| Formula | Functional | Remark | ΦBn [eV] |
|---|---|---|---|
| Pm-3m SrMg(111)/Pnma ThSe₂(100) interface | ML-r2SCAN+rVV10 with HSE06 band edges | this method failed a lab check | -0.2 |
| P4/mmm NbRu(101)/F-43m CdSe(110) interface | ML-r2SCAN+rVV10 with HSE06 band edges | this method failed a lab check | -0.4 |
| Fd-3m ZrW2(110) on P-3m1 CaO2H2(0001) | ML-r2SCAN+rVV10 with HSE06 band edges | this method failed a lab check | 1.3 |
| Pnma NiGe(001)/P4mm BaTiO₃(210) interface | ML-r2SCAN+rVV10 with HSE06 band edges | this method failed a lab check | 0.1 |
| Im-3m W(100)/R-3m KLaO₂(10-14) interface | ML-r2SCAN+rVV10 with HSE06 band edges | this method failed a lab check | 0.9 |
| Fm-3m Ca(110)/Fm-3m NaI(100) interface | ML-r2SCAN+rVV10 with HSE06 band edges | this method failed a lab check | 0.5 |
| Fm-3m Au(111) on I41/amd CaCrO4(100) | ML-r2SCAN+rVV10 with HSE06 band edges | this method failed a lab check | 0.4 |
| P6₃/mmc AuSn(10-11)/R-3m La₂GeI₂(0001) interface | ML-r2SCAN+rVV10 with HSE06 band edges | this method failed a lab check | 0.0 |
| Pm-3m TbHg(100)/P-4m2 HgCdTe₂(100) [zincblende (110)] interface | ML-r2SCAN+rVV10 with HSE06 band edges | this method failed a lab check; 4f levels left out | -0.5 |
| P-3m1 Sb2Te(0001) on F-43m GaP(110) | ML-r2SCAN+rVV10 with HSE06 band edges | this method failed a lab check | 1.3 |
| P6₃/mmc Ti₂AlN(10-10)/F-43m BP(110) interface | ML-r2SCAN+rVV10 with HSE06 band edges | this method failed a lab check | 1.1 |
| Fm-3m Pd(111)/R-3m Al₄C₃(0001) interface | ML-r2SCAN+rVV10 with HSE06 band edges | this method failed a lab check | 1.1 |